Machine-learning estimates, not calculations

Formula & Method & Remark & Work of interfacial separation [J/m2] \\
\hline
P63/mmc Ta2GaC(0001) on P6/mmm YSi2(11-20) & ML-r²SCAN+rVV10 & - & 3.4 \\
film of SrGa4(101) on CuInSe2(101) & ML-r²SCAN+rVV10 & this method failed a lab check: work of separation & 1.2 \\
film of CuSe2(010) on As(0001) & ML-r²SCAN+rVV10 & - & 0.3 \\
film of Hf5Si3(10-11) on Ta(110) & ML-r²SCAN+rVV10 & - & 3.9 \\
P63/mmc Sr(10-11) on P63/mmc SrAgP(0001) & ML-r²SCAN+rVV10 & this method failed a lab check: work of separation & 1.7 \\
film of CaHBr(001) on BaF2(111) & ML-r²SCAN+rVV10 & - & 0.2 \\
film of Mg(0001) on AlGaN2(100) [wurtzite (11-20)] & ML-r²SCAN+rVV10 & this method failed a lab check: work of separation & 1.5 \\
film of Pt2Si(101) on MgCu2(100) & ML-r²SCAN+rVV10 & - & 2.8 \\